At the ML-DFT (r2SCAN) level, Sc3InB4 [Pmmm] shows an electron-phonon resistivity at 300 K of 19.9 μΩ·cm.

At the ML-PBEsol + spin-orbit coupling level, Fe6CoGa [Pmm2] shows an electron-phonon resistivity at 300 K of 15.8 μΩ·cm.

At the ML-DFT (PBEsol) level, Fe3As20B6 [Fm-3m, cubic] shows an electron-phonon resistivity at 300 K of 91 μΩ·cm.

At the ML-DFT (r2SCAN) level, HgB4N4 [P-6m2] shows an electron-phonon resistivity at 300 K of 12.3 μΩ·cm.